Within ML-r2SCAN+rVV10, C4H13GaN2 in P-1, no. 2 is found to have a predicted band gap of 4.71 eV. Within ML-r²SCAN, KTaSi3Sb2O12 in R-3, no. 148 is found to have a predicted band gap of 3.91 eV. LaIrSiO in P4/nmm, no. 129 was studied in ML-r²SCAN, where its predicted band gap equals 0.00 eV. Within ML-r²SCAN, SrRhAuP in P4/nmm, no. 129 is found to have a predicted band gap of 0.00 eV. PO2Cl in Pnna, no. 52 was studied in ML-r²SCAN, where its predicted band gap equals 5.88 eV. Within ML-r²SCAN, HfZr3Si5Se in Cmcm, no. 63 is found to have a predicted band gap of 0.00 eV. Within ML-r2SCAN+rVV10, Zn9O2S7 in P2_1, no. 4 is found to have a predicted band gap of 1.97 eV. Within ML-r²SCAN, Ba2Zn4Ga3Ge in P-4m2, no. 115 is found to have a predicted band gap of 0.00 eV.